Properties predicted by machine learning for possibly hypothetical materials (not first-principles results).

| crystal | space group | functional | Im ε_inter at ħω = 1 eV |
|---|---|---|---|
| SnGaAu3 | No. 12 | ML-r2SCAN meta-GGA | 57 |
| Cd2Ag4Gd3 | No. 139 | ML-r2SCAN meta-GGA | 31.9 |
| La4Au2Sn | No. 166 | ML-r2SCAN+rVV10 | 36.9 |
| SnCa4 | No. 74 | ML-r2SCAN meta-GGA | 24.2 |
| Cu8Pt3Sn | C2221 | ML-r2SCAN meta-GGA | 40.8 |
| Rh5Zn2Hf | No. 42 | ML-r2SCAN meta-GGA | 54.0 |
| Zn3Ga2SiAg3 | No. 7 | ML-r2SCAN meta-GGA | 58 |
| YScAu2Si2 | P-3m1 | ML-r2SCAN meta-GGA | 24.5 |
| Ba19Cu3Ir3N4 | C2/m | ML-r2SCAN+rVV10 | 14.4 |
| Zr4PSe3 | No. 166 | ML-r2SCAN+rVV10 | 33.4 |
| Al2Ni9Ca | No. 141 | ML-r2SCAN meta-GGA | 46.2 |
| Pt2Y2Sb | No. 71 | ML-r2SCAN meta-GGA | 20.3 |
| PaFeTi2 | No. 166 | ML-r2SCAN meta-GGA | 47.1 |
| Zn2Fe2La3Si4 | No. 1 | ML-r2SCAN meta-GGA | 27.4 |
| Co2IrPd4 | P1 | ML-r2SCAN meta-GGA | 63 |
| WVN2 | No. 194 | ML-r2SCAN meta-GGA | 22.7 |
| Sr3AsSe4 | No. 139 | ML-r2SCAN+rVV10 | 0.403 |
| InRhMgY | No. 216 | ML-r2SCAN meta-GGA | 21.9 |
| In2Zn6Ga3 | No. 12 | ML-r2SCAN meta-GGA | 88 |
| PdPt2Zr3 | No. 123 | ML-r2SCAN meta-GGA | 33.6 |
| Au5Al9 | R-3m | ML-r2SCAN meta-GGA | 25.4 |
| BaIrAuGa2 | P4/nmm | ML-r2SCAN meta-GGA | 34.4 |
| ErAs | Pbcm | ML-r2SCAN meta-GGA | 6.0 |
| Au2MgZr2 | No. 71 | ML-r2SCAN meta-GGA | 32.6 |
| SnPd6Mo | No. 123 | ML-r2SCAN meta-GGA | 47.5 |
| V4Li5B10F2 | No. 166 | ML-r2SCAN meta-GGA | 13.2 |
| YZn6Al6 | Immm | ML-r2SCAN meta-GGA | 77 |
| FeCoIn | No. 62 | ML-r2SCAN meta-GGA | 31.1 |
| FeReV6 | No. 139 | ML-r2SCAN meta-GGA | 53.9 |
| AuAgGe3 | Pn-3m | ML-r2SCAN meta-GGA | 54.8 |
| Cu4V3 | No. 74 | ML-r2SCAN meta-GGA | 36.2 |
| Fe6Mo5Si | Immm | ML-r2SCAN meta-GGA | 58 |